Machine-learning estimates (not first-principles results)

Task: estimate the ML-HSE result for Al3O9Ti [Cc].
Answer: refractive index 1.80

Q: What does ML-HSE06, of the electrons alone, at long wavelengths give for Ga3LaO6 [P-1]?
A: The refractive index is 1.89.

Task: estimate the ML-r²SCAN, of the electrons alone, at long wavelengths result for Hf3Pt3Sb4 [I-43d].
Answer: refractive index 5.07

Task: estimate the ML-r²SCANh, of the electrons alone, at long wavelengths result for BeCdP4Sn2 [I-4].
Answer: refractive index 3.12

Q: What does ML-r²SCAN0, of the electrons alone, at long wavelengths give for Ge3O8Zn2 [P2_1/c]?
A: The refractive index is 1.83.

Q: What does ML-r²SCAN give for CaGa3LaOSe6 [P2_1]?
A: The refractive index is 2.43.

Q: What does ML-r²SCAN give for Fe4O9Pr4S4Y2 [Cmmm]?
A: The refractive index is 2.52.

Q: What does ML-B3LYP, of the electrons alone, at long wavelengths give for CaIn2O4 [Pnma]?
A: The refractive index is 1.99.

Task: estimate the ML-HSE06, of the electrons alone, at long wavelengths result for Sn2ZrGeO6 [R3m].
Answer: refractive index 2.22

Task: estimate the ML-PBE0, of the electrons alone, at long wavelengths result for Cs2HfO12Tm2W2 [P2_12_12_1].
Answer: refractive index 1.84

Task: estimate the ML-r²SCAN and r²SCAN+rVV10 result for As2Cs7Er7Pd3S20 [Cc].
Answer: refractive index 2.35

Task: estimate the ML-HSE result for Ba2S8Zr3 [C2/m].
Answer: refractive index 2.36

Q: What does ML-HSE give for Ca2O6PbZr [R-3]?
A: The refractive index is 2.05.

Q: What does ML-HSE give for BaY6Si3Sc6O24F2 [P3m1]?
A: The refractive index is 1.87.

Q: What does ML-HSE give for BaCaO3Pt [C2/m]?
A: The refractive index is 2.20.

Q: What does ML-HSE give for F6MgRh [R-3]?
A: The refractive index is 1.592.

Q: What does ML-HSE give for AlBa2O5Tl [P6_3/mmc]?
A: The refractive index is 1.95.

Task: estimate the ML-HSE result for PtS2 [R-3m].
Answer: refractive index 3.20

Q: What does ML-HSE give for Ra3Sr2Mg4Ta2O14 [P-1]?
A: The refractive index is 1.93.

Q: What does ML-r²SCAN, of the electrons alone, at long wavelengths give for Ge2O11Sr4Ta2 [R3]?
A: The refractive index is 2.10.

Task: estimate the ML-HSE result for LaBrF6 [P21].
Answer: refractive index 1.555

Task: estimate the ML-HSE06, of the electrons alone, at long wavelengths result for Gd3Y3In2O12 [P-1].
Answer: refractive index 1.96

Task: estimate the ML-HSE result for In4Mg9S12Sb6Te12 [P3m1].
Answer: refractive index 2.94

Task: estimate the ML-r²SCAN+U and HSE06 result for BaMn2O8V2 [R-3].
Answer: refractive index 2.03

Q: What does ML-r²SCAN give for HfNa2O3 [C2/c]?
A: The refractive index is 1.80.

Q: What does ML-HSE give for Ge3S4Sb2Te2 [R-3m]?
A: The refractive index is 4.91.

Q: What does ML-r²SCAN and r²SCAN+rVV10 give for GeO [P2_1/m]?
A: The refractive index is 2.55.

Task: estimate the ML-HSE result for LaInTe3 [Pnma].
Answer: refractive index 3.51

Q: What does ML-HSE give for Al2S3SnTe [P1]?
A: The refractive index is 2.52.

Q: What does ML-r²SCAN and r²SCAN+rVV10 give for AlB4F5H14N2 [Ibam]?
A: The refractive index is 1.475.

Q: What does ML-HSE give for KMn3O11PrS2 [P2_1/m]?
A: The refractive index is 1.69.

Q: What does ML-HSE give for CaO12S3Ti [R3c]?
A: The refractive index is 1.664.